ML estimates for known or invented materials (not simulated directly)

Crystal, Symmetry, Functional, Spin splitting of the conduction band [meV]
C15H12N4OMo, "P-1, No. 2", ML-r2SCAN with spin–orbit coupling, 0
erbium scandium sulfide Er2Sc4S9, "P-3c1, No. 165", ML-r2SCAN with spin–orbit coupling, 0
zirconium oxysulfate, "Pnma, No. 62", ML-r2SCAN with spin–orbit coupling, 0
rubidium sodium thallium bromide Rb2Na3TlBr6, "C2/m, No. 12", ML-r2SCAN with spin–orbit coupling, 0
sodium tetrachlorogallate, "Cccm, No. 66", ML-r2SCAN with spin–orbit coupling, 0
cesium francium sodium hydride Cs4Fr3NaH8, "R-3m, No. 166", ML-r2SCAN with spin–orbit coupling, 0
BaCaGa2P4Br2, "P21/m, No. 11", ML-r2SCAN with spin–orbit coupling, 0
Cs3TaTe2S2, "Fmm2, No. 42", ML-r2SCAN with spin–orbit coupling, 5